Approximate values from a learned model for real and hypothetical materials (not first-principles results)

## orthorhombic Mg2GaGe2P5 (C222_1)
ML-r2SCAN+rVV10 and r2SCAN results
maximum g33 over all directions: 11 mV m/N

## CdAl2Se4 (I-42m)
ML-r2SCAN+rVV10 and PBEsol+U results
maximum g33 over all directions: 40 mV m/N